formula  symmetry  functional  result
Y3MnP7  Cmcm  ML-DFT-r2SCAN  bulk modulus B 95 GPa
GaY4Te2Se  P2/m  ML-r²SCAN+rVV10  imaginary part of the dielectric constant due to interband transitions at 0.5 eV 14.3